Machine-learning estimates, not calculations

ML-estimated HSE06 gives a complex of the H interstitial and Ca on the C sublattice at nearest-neighbour separation in diamond a Fermi-level-dependent binding energy at mid-gap of 3.83 eV.
estimated HSE06 gives a complex of an interstitial Na atom and a single B atom replacing Si at nearest-neighbour separation in 4H-SiC a E_B (neutral) of 3.77 eV.
estimated r2SCAN gives Te migration by the vacancy mechanism in HfO2 (P21/c) (monoclinic, on O's site, paired with a vacancy of O, charge +2) a diffusion barrier of 2.95 eV.
ML-estimated HSE06 predicts that Ti on Zn's site next to a vacancy of Zn in InGaZnO4 (P2/m) (an ordered alloy) has an energy gain upon Ti_Zn(+2) + v_Zn(-2) → Ti_Zn–v_Zn(0) of 1.81 eV.
estimated r2SCAN predicts that Ru_int in the 0 charge state in α-Al2O3 has a rate-limiting migration barrier of 2.27 eV.
estimated HSE06 gives the In_Al-Zr_Al pair in wurtzite AlN a binding energy (positive if they attract) (Fermi level at the valence band's top) of -0.03 eV.
ML-predicted HSE gives S on O's site next to interstitial vanadium (V, which isn't a vacancy) in α-quartz SiO2 (P3221) a pair binding energy for S_O× + vanadium_i•• ⇌ (S_O-vanadium_i)•• (isolated defects minus complex) of 0.31 eV.
ML-HSE06 gives a nearest-neighbor pair of a missing boron atom and a Na_B substitution in zinc-blende BN a binding energy in the neutral charge state of 3.39 eV.
surrogate HSE06 predicts that a complex of C substituting for Zr and a Se atom occupying an O site in HfZrO4 (Pc) (an ordered alloy) (remark: shallow levels aren't counted) has a ε(-4/-6) referenced to the valence band edge of 5.47 eV.
ML-predicted HSE06 predicts that the nearest-neighbour configuration of Y at a site normally held by B and the Fe interstitial in zinc-blende BAs has an energy released by the reaction Y_B(0) + Fe_i(+2) → Y_B–Fe_i(+2) of 0.47 eV.
estimated HSE06 predicts that one O atom in an interstitial position and F on the O sublattice on neighbouring sites in monoclinic ZrO2 (P21/c) has a complex binding energy, F_O(+1) + O_i(-2) → F_O–O_i(-1) of 1.12 eV.
estimated HSE06 predicts that W on interstitial sites [+2] in silicon has a migration energy of 1.73 eV.
ML-estimated HSE06 predicts that Hf on Ga's site next to In on Ga's site in wurtzite GaN (P63mc) has a E_B (neutral) of 0.02 eV.